Calculated results with some random noise added

compound	symmetry	system	theory	remark	result
4H-silicon carbide	P6_3mc, no. 186	(N(C)–O(i)) defect complex	approximate DFT-HSE06	-	association energy (energy cost of separating the pair) for neutral pair from neutral constituents 0.83 eV
monoclinic ZrO2	P21/c	Y on Zr's site	approximate DFT-HSE06	the host may rearrange around Y_Zr(+1)	trap level Et − Ev (+/0) 0.03 eV
polar orthorhombic hafnia	-	diffusion of the Mg(Hf)-V(Hf) complex, charge state -6	approximate DFT-r2SCAN	The guest and the vacancy have formal charges of one sign, so they may repel, and be kept together only by the definition	migration energy barrier along the [0 0 1] direction 2.4 eV
germanium	-	(Sn(Ge)–Li(i)) defect complex	approximate DFT-HSE06	-	association energy (energy cost of separating the pair) for EF = Ev + Eg/2 0.13 eV
HZO	Pc, no. 7	(Sr(Hf)–Y(Zr)) defect complex, ordered alloy	approximate DFT-HSE06	-	association energy (energy cost of separating the pair) for (Sr(Hf)-Y(Zr))′ formed from Sr(Hf)^{×} + Y(Zr)′ 0.05 eV
gallium arsenide	-	Br hopping between interstitial positions, charge state +1	approximate DFT-HSE06	-	E_mig for 3D diffusion 1.25 eV
diamond cubic Si	Fd-3m	vacancy of Si next to interstitial Li	approximate DFT-HSE06	the atom fills the vacancy; the host may rearrange around v_Si(-2)	association energy (energy cost of separating the pair) for (V(Si)-Li(i))′′ formed from V(Si)′′ + Li(i)^{•} + e⁻ 1.63 eV
zircon-type hafnium silicate	-	Sb hopping between interstitial positions, charge state -1	approximate DFT-r2SCAN	-	migration energy barrier along the [0 0 1] direction 0.77 eV